Surrogate-model predictions (not calculations):

When the scheelite-type CaZnF$_{4}$ (001)/cubic Ge (110) interface, coincidence cell 4 is calculated with ML-r2SCAN+rVV10 (remark: this method failed a lab check), the work of separation is 0.60 J/m².